Estimates, from a fitted model

Columns: ML-estimated electron effective mass m_e* [free electron masses]; ML-estimated formation enthalpy [eV/atom]; ML-estimated band gap [eV]; ML-estimated Debye characteristic temperature [K]
CdGa0.75In1.25S4, 0.198 -0.82 2.92 240
Zn0.2Cd3.8Se4, 0.111 -0.73 1.76 186
InAs0.41Sb0.59, 0.0171 -0.20 0.11 220
GaAs0.99Mg0.01, 0.057 -0.41 1.43 340
Cd1.15In1.7Ir0.0075Sn0.1425O4, 0.217 -1.72 3.13 357
AgAsS, 0.316 -0.11 1.08 185
Na2Si3O7, 0.53 -2.94 6.79 601
AlTe, 0.473 -0.52 2.08 199
O5Sb2Si, 0.94 -2.08 4.02 344
MoS1.91Se0.09, 0.69 -0.97 1.84 313
CsLu6.3La0.7Se11, 0.63 -2.01 1.67 195
BrLaTe, 0.65 -2.01 1.93 201
Cd1.15In1.68Sc0.02Sn0.15O4, 0.221 -1.74 3.18 358
BeKSb, 0.453 -0.32 1.39 281
As2BCs3, 0.61 -0.47 1.90 114
Cu8K3O6, 1.62 -0.90 1.96 225
Zn2Si, 0.288 -0.06 0.90 413
AlGaTe3, 0.66 -0.60 1.34 196
Sr1.18Mg2.82S4 (No. 216), 0.473 -1.93 4.29 414
Cl3KSn, 1.17 -1.58 3.53 168